ML estimates for possibly hypothetical materials

Task: estimate the ML-DFT-r2SCAN result for DyGa3Fe5BiP3 in R3m.
Answer: formation energy -0.31 eV/atom

Task: estimate the ML-DFT-HSE06 result for interstitial Nb in CsSrNbSe4 in P21/m (remark: further charges may be stable).
Answer: transition level above valence band (+1/0) 1.86 eV

Q: What does ML-DFT-r2SCAN give for Hf2Ni3Al intermetallic in P63/mmc?
A: The plasma frequency is 3.20 eV.

Task: estimate the ML-DFT-r2SCAN result for Cs3TaNb2O6Cl6 in Pc (remark: without LO-TO splitting).
Answer: highest zone-center phonon 925 cm-1

Task: estimate the ML-r²SCAN+rVV10 result for Sn3CdSe4 (tin cadmium selenide) in P2.
Answer: bulk modulus 33.0 GPa

Task: estimate the ML-DFT-r2SCAN result for Mn2V3In12Fe10 in I4/mmm.
Answer: bulk modulus 91 GPa

Task: estimate the ML-DFT-HSE06 result for BiGaTe (bismuth gallium telluride) in Pnma.
Answer: estimated band gap 1.02 eV

Q: What does ML-r²SCAN with HSE06 band edges give for an oxygen vacancy in Ti4Sb2O11 in C2/c (remark: further charges may be stable)?
A: The transition level above valence band (+1/0) is 2.78 eV.

Q: What does ML-DFT-HSE06 give for KCaLuF6 (potassium calcium lutetium fluoride) in P312?
A: The estimated band gap is 8.71 eV.

Q: What does ML-HSE06 with spin–orbit coupling give for InP/In0.4375Ga0.5625As on InAs(001) (remark: this method failed a lab check)?
A: The hole barrier from the first layer into the second is -0.43 eV.

Q: What does ML-DFT-r2SCAN give for the AlN(0001)–LaH2 interface?
A: The interface energy is 1.42 J/m².

Task: estimate the ML-r²SCAN+rVV10 with HSE06 band edges result for Pd4S(001) on a trigonal GeO2(10-10) substrate (remark: this method failed a lab check).
Answer: electron barrier 2.03 eV